# Output of a DFT surrogate for possibly hypothetical materials (not first-principles results)

| Formula | Symmetry | System | Method | Scalar surface stress ½ Tr f (positive if tensile) [N/m] |
|---|---|---|---|---|
| rhombohedral SrSc₆Mn₂MoO₅ | R-3m, #166 | (0001) slab | ML-DFT (r2SCAN) | 0.6 |
| NbSi3 | Pm-3m | (111) surface | ML-DFT (r2SCAN) | 2.2 |
| triclinic CdBiSb | P1, #1 | (10-1) slab | ML-DFT (r2SCAN) | 0.4 |
| monoclinic Al₂Ga₂Fe₇Si₃B₄ | Pm, #6 | (010) slab | ML-DFT (r2SCAN) | 1.8 |
| Ti3AlCo4Ni3Ge4 | P4/n | (001) surface | ML-DFT (r2SCAN) | 2.5 |
| orthorhombic MoRh₂Ir | Amm2, #38 | (100) slab | ML-DFT (r2SCAN) | 3.2 |
| tetragonal EuRu₂As₂ | I4/mmm, #139 | (103) slab | ML-DFT (r2SCAN) | 1.0 |
| rhombohedral AgCaF₃ | R-3c, #167 | (11-26) slab | ML-DFT (r2SCAN) | 0.4 |